Machine-learning estimates, not calculations

compound; space group; system; functional; remark; result
Ge-I; -; As on Ge's site next to Zn on Ge's site; ML-estimated HSE06; -; neutral-state association energy 1.62 eV
tetragonal SrTiO3; -; interstitially diffusing Ta in charge state +2; surrogate HSE06; -; migration barrier 2.39 eV
rhombohedral LaAlO3; -; Sc on Al's site next to Ta on Al's site; ML-HSE06; shallow levels aren't counted; transition level above valence band (+1/0) 4.82 eV
monoclinic gallia; -; vanadium interstitial next to Te replacing O; ML-predicted DFT-HSE06; shallow levels aren't counted; transition level above valence band (+1/0) 3.92 eV
4H-SiC; P63mc; Te on C's site next to Ti on Si's site; ML-HSE06; shallow levels aren't counted; E(+2/+1) − E_VBM 1.91 eV
alpha-quartz SiO₂; -; vanadium interstitial defect adjacent to a C interstitial defect; surrogate HSE; shallow levels aren't counted; (+3/+4) level relative to the valence band maximum 0.66 eV
monoclinic HfO2; P21/c; Si_O-Ni_i complex; surrogate HSE06; -; complex binding energy for total charge +6 -0.51 eV
bixbyite In2O3; -; complex of a single Cr interstitial and La substituting for In at nearest-neighbour separation; ML-HSE06; -; binding energy for all-neutral constituents 0.18 eV
InGaZnO4; P2/m, no. 10; complex formed by a nitrogen interstitial defect and a vanadium interstitial defect, modeled as an ordered alloy; ML-predicted hybrid DFT (HSE06); shallow levels aren't counted; (+1/+2) defect level above the top of the valence band 2.17 eV
CaF2; Fm-3m; Be on interstitial sites in charge state +2, fluorite-type; estimated r2SCAN; -; migration barrier 0.9 eV
wurtzite AlN; -; diffusing As interstitials with charge 0; ML-r2SCAN; -; migration enthalpy 1.18 eV
HfSiO4; I41/amd; substitutional Mg on the Hf site adjacent to the Na_i defect; surrogate HSE06; -; binding energy evaluated at the valence band's top 0.33 eV
ZnO; -; substitutional Lu on the Zn sublattice diffusing with a Zn vacancy, q = -1, wurtzite; estimated r2SCAN; -; hopping barrier for long-range diffusion 1.34 eV
corundum (Al2O3); -; Fe_Al substitutional defect and the Li_i defect on neighbouring sites; surrogate HSE06; -; binding energy when E_F lies at the conduction band's bottom 0.88 eV
tetragonal SnO; -; substitutional Nb on the Sn site and substitutional La on the Sn site side by side; estimated HSE06; shallow levels aren't counted; ε(+2/0) above the valence band maximum 0.15 eV
zinc-blende ZnS; -; extra Cr atom between lattice sites with Nb on the Zn sublattice as its nearest neighbour; ML-HSE06; -; binding energy for Nb_Zn(+1) + Cr_i(0) → Nb_Zn–Cr_i(+1) 0.61 eV